{"compound": "Zr4SnC3", "space_group": "P63/mmc", "method": "ML-DFT-HSE06", "estimated electronic band gap [eV]": 0.0}
{"compound": "orthorhombic RbCa₂₃Zr₃TaO₃₂", "space_group": "No. 42", "method": "ML-DD-r2SCANH with spin-orbit coupling", "estimated electronic band gap [eV]": 6.8}
{"compound": "monoclinic Cs₃Si₃AgGe", "space_group": "No. 14", "method": "ML-DFT-HSE06", "estimated electronic band gap [eV]": 1.8}
{"compound": "monoclinic AlTlBiF₆", "space_group": "No. 7", "method": "ML-DFT-HSE06", "estimated electronic band gap [eV]": 3.8}
{"compound": "tetragonal PtTa₂W₃Fe₃Au", "space_group": "No. 129", "method": "ML-DFT-HSE06", "estimated electronic band gap [eV]": 0.0}
{"compound": "hexagonal RbKPt", "space_group": "No. 194", "method": "ML-DFT-HSE06", "estimated electronic band gap [eV]": 1.9}
{"compound": "rhombohedral Na₃Y₃HfS₈", "space_group": "No. 166", "method": "ML-G0W0 with spin-orbit coupling", "estimated electronic band gap [eV]": 3.5}
{"compound": "C6H6O2S", "space_group": "P21/c", "method": "ML-DFT-HSE06", "estimated electronic band gap [eV]": 3.9}
{"compound": "Ba2Sr2TiPoPt2O12", "space_group": "P63mc", "method": "ML-DFT-HSE06", "estimated electronic band gap [eV]": 3.2}
{"compound": "Ba8Po2P3Ru2RhBr16", "space_group": "P21/c", "method": "ML-DFT-HSE06", "estimated electronic band gap [eV]": 1.4}
{"compound": "monoclinic K₃AgSb₃P₆S₂₀", "space_group": "No. 4", "method": "ML-DD-r2SCANH with spin-orbit coupling", "estimated electronic band gap [eV]": 1.6}
{"compound": "tetragonal Rb₂₄CaCd₇Br₄₀", "space_group": "No. 119", "method": "ML-HSEsol", "estimated electronic band gap [eV]": 4.2}